Every entry in this file is a machine-learned estimate of what the listed functional would return, not a calculated or measured result. Some random noise has been added.

Turning to the Mg_Cu substitutional defect in the first coordination shell of Nb at a site normally held by Cu in Cu2O (Pn-3m), the surrogate HSE06 defect-pair binding energy (all species neutral, positive for attraction) amounts to 1.1 eV.
The surrogate HSE06 result for the association energy (energy released on pairing, with all species neutral) of the centre in zinc-blende ZnS resulting from the capture of one Ni atom in an interstitial position by a vacancy on the Zn sublattice is 5.4 eV.
If you need the binding energy (separated minus paired, all defects neutral) for As substituting for O directly beside Ru at a site normally held by Sn in SnO (P4/nmm), surrogate HSE06 gives about 0.8 eV.
The value we adopt for the surrogate HSE06 defect-pair binding energy of Se occupying one O site and H occupying one O site side by side in rock-salt MgO (remark: all defects neutral) is 0.5 eV.
For a defect pair in InGaAs2 (P-4m2) with the Ni interstitial next to a single F interstitial, the defect-pair binding energy (all species neutral, positive for attraction) expected from surrogate HSE06 is 0.9 eV.
In the surrogate HSE06 description of the nearest-neighbour pair of interstitial Hf and Hf at an interstitial site in anatase TiO2 (remark: all defects neutral), the pairwise binding energy is about -0.1 eV.
The complex binding energy (sum of the two neutral formation energies minus that of the neutral pair) for the P_C substitutional defect in the first coordination shell of the Ru_i defect in SiC (F-43m), according to surrogate HSE06, is 0.74 eV.
With surrogate HSE06, the binding energy (neutral pair relative to its separate neutral parts, positive if bound) for Ba substituting for N in the first coordination shell of a vacancy left by a missing O atom in orthorhombic Si2N2O is about 2.8 eV.
Note on the V_Ga defect as a nearest neighbour of Cd at a site normally held by Ga in zinc-blende GaAs: pair binding energy (neutral charge states, negative if unbound) with surrogate HSE06 is 0.33 eV.
The pair binding strength (energy by which the neutral pair lies below its separate neutral constituents) obtained with surrogate HSE06 for a vacant B site next to one Pt atom in an interstitial position in BAs (F-43m) is about 5.1 eV.
We report the surrogate HSE06 association energy (energy released on pairing, with all species neutral) for a defect pair in TiO2 (I41/amd) with a single W interstitial next to interstitial Pd as 0.72 eV.
If surrogate HSE06 is used for an empty Sb lattice site in zinc-blende GaSb after capturing an extra Hf atom between lattice sites, the resulting pair dissociation energy (energy needed to split the neutral pair into isolated neutral defects) is about 2.4 eV.
For bulk 2H-WS2 with Ru substituting for W sitting right next to F at an interstitial site, the binding energy (energy released when two neutral defects form a neutral pair) expected from surrogate HSE06 is about 1.0 eV.
